Output of a DFT surrogate for known or invented materials (not first-principles results):

We ran ML-r2SCAN on hexagonal LaCoRuP<sub>2</sub> [P-62m] and found that its shear elastic modulus is 79 GPa.

We ran ML-r2SCAN on NaAcRuH6 [No. 8] and found that its heat of formation is -0.5 eV per atom.